Calculated results with some random noise added

approximate HSE06 hybrid DFT gives a Na interstitial neighboring Al substituting for Si in alpha-quartz O2Si (P3221) a transition level below conduction band (+1/0) of 7.19 eV.

approximate r2SCAN meta-GGA predicts that Cl migration by the interstitial mechanism in SrTiO3 (I4/mcm) (tetragonal, charge +1) has a migration barrier (in all three dimensions) of 1.37 eV.

approximate HSE06 hybrid DFT predicts that F on O's site next to Ge on Y's site in cubic Y2O3 (Ia-3) has a transition level above valence band (+2/0) of 3.29 eV.

approximate HSE06 hybrid DFT predicts that Al on Hf's site next to Mg on Hf's site in HfZrO4 (Pc) (an ordered alloy) (remark: the host may rearrange around Al_Hf–Mg_Hf(-1)) has a transition level below conduction band (-1/-3) of 3.58 eV.

approximate HSE06 hybrid DFT predicts that Mo substituting for In neighboring Al substituting for In in c-In2O3 has a binding energy (positive if they attract) (Al_In(0) + Mo_In(+3) → Al_In–Mo_In(+3)) of -0.17 eV.

approximate HSE06 hybrid DFT gives a Li interstitial neighboring Fe substituting for Ga in beta-Ga2O3 a transition level above valence band (+1/0) of 3.2 eV.

approximate HSE06 hybrid DFT gives Y substituting for Sn neighboring K substituting for Sn in romarchite (OSn) a binding energy (positive if they attract) (between neutral defects) of 0.63 eV.

approximate HSE06 hybrid DFT gives N substituting for C neighboring F substituting for C in 4H-CSi a binding energy (positive if they attract) (F_C(-1) + N_C(+1) + e⁻ → F_C–N_C(-1)) of 1.35 eV.

approximate HSE06 hybrid DFT predicts that Ge on Zr's site next to Sr on Zr's site in monoclinic ZrO2 (P21/c) has a binding energy (positive if they attract) (Ge_Zr(-2) + Sr_Zr(-2) → Ge_Zr–Sr_Zr(-4)) of -0.21 eV.

approximate HSE06 hybrid DFT predicts that Se substituting for P neighboring Mg substituting for In in zincblende InP has a binding energy (positive if they attract) (Mg_In(-1) + Se_P(+1) → Mg_In–Se_P(0)) of 0.68 eV.

approximate HSE06 hybrid DFT gives As on Si's site next to a vacancy of Si in diamond cubic Si (Fd-3m) a transition level above valence band (+1/0) of 0.55 eV.

approximate HSE06 hybrid DFT gives interstitial Pd (Pd_{i}) diffusion in rhombohedral AlLaO3 (R-3c) (charge state +2) a migration barrier (in all three dimensions) of 3.16 eV.